Rough figures, taken from calculations and perturbed at random

| crystal | symmetry | case | functional | remark | result |
|---|---|---|---|---|---|
| beta-Ga2O3 | No. 12 | H_i-Si_Ga associate | approximate HSE06 hybrid DFT | - | (0/+2) charge transition level above the VBM 4.34 eV |
| m-ZrO2 | - | N_O-C_O associate | approximate HSE06 hybrid DFT | a level of C_O–N_O may be missing | (+1/+2) charge transition level above the VBM 3.51 eV |
| alpha-quartz GeO2 | - | Si_Ge-Al_Ge associate | approximate HSE06 hybrid DFT | - | (-1/0) charge transition level above the VBM 1.19 eV |
| zinc-blende SiGe | F-43m | Sn on Ge's site next to interstitial H, an ordered alloy | approximate HSE06 hybrid DFT | Sn_Ge–H_i(+1) can rearrange into a lower defect | (-1/+1) charge transition level above the VBM 0.51 eV |
| ZrHfO4 | No. 7 | Sc_Hf-Ga_Hf associate, ordered alloy structure | approximate HSE06 hybrid DFT | the host may rearrange around Ga_Hf–Sc_Hf(+1); a lower state of Ga_Hf–Sc_Hf(+1) may be missing; the host may rearrange around Ga_Hf–Sc_Hf(0) | (0/+1) charge transition level above the VBM 0.73 eV |
| β-Si3N4 | - | V_N-Si_N associate | approximate HSE06 hybrid DFT | - | (-3/-2) charge transition level above the VBM 5.48 eV |
| monoclinic HfO2 | - | N_i-N_i associate | approximate HSE06 hybrid DFT | - | (0/+2) charge transition level above the VBM 1.88 eV |
| wurtzite GaN | P63mc | Be on Ga's site next to P on N's site | approximate HSE06 hybrid DFT | Be_Ga–P_N(+5) can rearrange into a lower defect; Be_Ga–P_N(+5) has rearranged away from the named sites; Be_Ga–P_N(+5) may not be converged; Be_Ga–P_N can rearrange into a lower defect | (+1/+5) charge transition level above the VBM 0.72 eV |
| AlN | - | Ti_Al-C_N associate | approximate HSE06 hybrid DFT | - | (0/+1) charge transition level above the VBM 0.55 eV |
| 2H-MoS2 | No. 194 | Ta_Mo-Cl_S associate | approximate HSE06 hybrid DFT | - | (-1/0) charge transition level above the VBM 1.39 eV |
| 3C-SiC | - | Al_Si center | approximate HSE06 hybrid DFT | Al_Si(0) may not be converged | (-1/0) charge transition level above the VBM 0.32 eV |
| corundum (Al2O3) | - | V_O-N_O associate | approximate HSE06 hybrid DFT | - | (+1/+2) charge transition level above the VBM 2.28 eV |
| hexagonal La2O3 | P-3m1 | Al on La's site next to Hf on La's site | approximate HSE06 hybrid DFT | - | (-1/+1) charge transition level above the VBM 4.38 eV |
| diamond cubic Si | Fd-3m | C on Si's site next to interstitial Cu | approximate HSE06 hybrid DFT | the host may rearrange around C_Si–Cu_i(-1) | (-1/+1) charge transition level above the VBM 0.77 eV |
| cubic Y2O3 | Ia-3 | Al on Y's site next to a vacancy of Y | approximate HSE06 hybrid DFT | the host may rearrange around Al_Y–v_Y(0); the host may rearrange around Al_Y–v_Y(-1) | (-1/0) charge transition level above the VBM 2.21 eV |
| 2H-WSe2 | No. 194 | H_i center | approximate HSE06 hybrid DFT | - | (0/+1) charge transition level above the VBM 1.07 eV |